Pm-3m LaCd(100) on P42/mnm SnO2(101)
functional: ML-r2SCAN+rVV10
remark: this method failed a lab check
work of separation: 4.4 J/m²